# Machine-learning estimates for real and hypothetical materials (not simulated directly)

We ran ML-DFT-r2SCAN on the (100) BiMnCrO5 surface [Pbam, #55] and found that its E_surf is 0.85 J/m2.